# Values estimated by a neural network for possibly hypothetical materials (not simulated directly)

## C12H24MgO2 (P-1)
ML-r²SCAN+rVV10 results
estimated hydrostatic deformation potential of the lowest direct gap (dE/d ln V): -1.95 eV

## C16H14CoN4O2Te2 (P-1)
ML-r²SCAN+rVV10 results
estimated hydrostatic deformation potential of the lowest direct gap (dE/d ln V): 0.39 eV

## K2Sb4S7 (P-1)
ML-r²SCAN+rVV10 results
estimated hydrostatic deformation potential of the lowest direct gap (dE/d ln V): 1.49 eV

## Mg2Si5C5O4 (P3m1)
ML-r²SCAN+rVV10 results
estimated hydrostatic deformation potential of the lowest direct gap (dE/d ln V): -1.62 eV

## Nb2FeRuSb2 (Pm)
ML-DFT-r2SCAN results
estimated hydrostatic deformation potential of the lowest direct gap (dE/d ln V): 0.15 eV

## AlMoSbO6 (P42nm)
ML-DFT-r2SCAN results
estimated hydrostatic deformation potential of the lowest direct gap (dE/d ln V): 0.46 eV

## RbAl6O2N5 (P-4m2)
ML-r²SCAN+rVV10 results
estimated hydrostatic deformation potential of the lowest direct gap (dE/d ln V): -5.24 eV

## In2AlAs3 (Cmc21)
ML-r²SCAN+rVV10 results
estimated hydrostatic deformation potential of the lowest direct gap (dE/d ln V): -6.39 eV